Task: estimate the ML-HSE06 + SOC result for the AlP₀.₁₂₅As₀.₈₇₅/Ga₀.₇₅Al₀.₂₅As heterojunction, strained to GaAs (001) (remark: this method failed a lab check).
Answer: electron barrier from the first layer into the second 0.15 eV

Task: estimate the ML-DFT-r2SCAN result for the Ca-Ir-Pd-La compound Ca₂Ir₄PdLa₃ (P4̄m2).
Answer: shear modulus 24.8 GPa

Q: What does ML-DFT-r2SCAN give for Rb2Cr2O7 (P-42m)?
A: The static dielectric constant is 5.63.

Q: What does ML-r2SCAN+rVV10 with HSE06 band edges give for TiIr₃(110) on a BaMgF₄(010) substrate (remark: this method failed a lab check)?
A: The electron barrier is 2.51 eV.

Task: estimate the ML-HSE06 + SOC result for GaAs/Al0.75Ga0.25As0.8125P0.1875 on InP(110) (remark: this method failed a lab check).
Answer: hole barrier from the first layer into the second 0.44 eV

Task: estimate the ML-DFT-r2SCAN result for the Mg–Au exchange defect in Mg-Zr-Au compound Mg₃ZrAu₄ (P4/mmm) (charge: 0).
Answer: energy to exchange two nearby atoms 0.78 eV

Q: What does ML-DFT-r2SCAN give for K₂Sr₄Ti₂Cd₂O₁₁ (C2/m)?
A: The formation energy is -2.64 eV per atom.

Q: What does ML-DFT-r2SCAN give for delta-TaON?
A: The electron effective mass is 0.53 electron masses.

Q: What does ML-DFT-r2SCAN give for the potassium cerium uranium nitride K₂CeUN₄ (P2/m)?
A: The electron effective mass is 8.2 electron masses.

Task: estimate the ML-DFT-r2SCAN result for YNi2Cr3 (P6/mmm).
Answer: estimated band gap 0.00 eV

Q: What does ML-DFT-r2SCAN give for the (101̄1) surface plane of magnesium indium aluminum oxide MgInAlO₄ (R3m)?
A: The surface energy is 1.46 J/m².

Task: estimate the ML-DFT-r2SCAN result for the (210) surface plane of potassium plutonium selenide KPuSe₄ (P4/nbm) (from the bulk band edges).
Answer: ionization energy 4.36 eV